Surrogate-model predictions

Crystal  Functional  Remark  Result
Si(100) covered by YSi(001)  ML-r²SCAN+rVV10  this method failed a lab check: work of separation  separation work 1.96 J m-2
BAs(110) covered by PbSe(110)  ML-r²SCAN+rVV10  -  separation work 0.46 J m-2
film of Ni(111) on Ta-terminated TaB2(0001) (aluminium diboride type)  ML-r²SCAN+rVV10  this method has passed no lab check, and failed one on pairs that react  ideal work of separation (W_sep) 5.34 J m-2
Fm-3m YB12(100) on Fd-3m Bi2Ru2O7(100)  ML-r²SCAN+rVV10  -  separation work 3.25 J m-2
F-43m AlSb(100) on Fm-3m AgCl(100)  ML-r²SCAN+rVV10  -  separation work 1.06 J m-2
Fm-3m Pt(111) on Pnma Ru2Si(010)  ML-r²SCAN+rVV10  -  separation work 4.54 J m-2
Cmcm ScGe2(010) on Cmcm Sr3Sn2O7(100)  ML-r²SCAN+rVV10  this method failed a lab check: work of separation  separation work 1.04 J m-2
ZnWO4(110) covered by YPt3(111)  ML-r²SCAN+rVV10  this method failed a lab check: work of separation  separation work 1.73 J m-2
TiB(101) covered by Nb(100)  ML-r²SCAN+rVV10  -  separation work 4.65 J m-2
Pr2O2Se(0001) covered by Pt6Si5(001)  ML-r²SCAN+rVV10  this method failed a lab check: work of separation  separation work 1.55 J m-2
YCuS2(100) covered by ErSb(100)  ML-r²SCAN+rVV10  this method failed a lab check: work of separation  separation work 0.62 J m-2
Ag(111) covered by CrB(111)  ML-r²SCAN+rVV10  -  separation work 2.49 J m-2
R-3m KErS2(10-14) on F-43m AlP(110)  ML-r²SCAN+rVV10  -  separation work 0.7 J m-2
ZrS3(001) covered by CsAu(110)  ML-r²SCAN+rVV10  -  separation work 0.39 J m-2
V2C(110) covered by Ti5Te4(100)  ML-r²SCAN+rVV10  -  separation work 1.72 J m-2
Pnma TiSi(210) on P213 CoSi(100)  ML-r²SCAN+rVV10  -  separation work 3.08 J m-2
AgCl(100) covered by K2O(111)  ML-r²SCAN+rVV10  -  separation work 0.42 J m-2
I4/mmm Pa(110) on Pm-3m CsHgF3(100)  ML-r²SCAN+rVV10  this method failed a lab check: work of separation  separation work 5.23 J m-2
CsAgO(110) covered by Pd4S(100)  ML-r²SCAN+rVV10  this method failed a lab check: work of separation  separation work 1.06 J m-2
Pm-3m TbMg(100) on Cmcm Sr3Sn2O7(100)  ML-r²SCAN+rVV10  this method failed a lab check: work of separation  separation work 1.64 J m-2
Pd2B(101) covered by Ti3Al(0001)  ML-r²SCAN+rVV10  -  separation work 4.4 J m-2
Fm-3m ThN(110) on P6/mmm BaAg5(0001)  ML-r²SCAN+rVV10  -  separation work 1.8 J m-2
NbSe2(0001) covered by HoMg(110)  ML-r²SCAN+rVV10  -  separation work 2.23 J m-2
KLaO2(10-14) covered by Nb3Pt(100)  ML-r²SCAN+rVV10  this method failed a lab check: work of separation  separation work 1.64 J m-2